Machine-learning estimates for possibly hypothetical materials.

| compound | symmetry | method | remark | result |
|---|---|---|---|---|
| H2Hf2Pd | Pmm2 | ML-r2SCAN | - | ħω_p 4.11 eV |
| glassy silicon boron oxynitride (B/(Si+B) = 0.3, N/(N+O) = 0.15) | - | ML-r2SCAN+rVV10 | a learned potential made the glass | density (d) 2.18 g/cm3 |
| glassy Mg0.51Al0.49O1.25 | - | ML-r2SCAN+rVV10 | a learned potential made the glass | density (d) 3.01 g/cm3 |
| Hf2MoNb9Pd2 | P4mm | ML-r2SCAN | - | ħω_p 4.55 eV |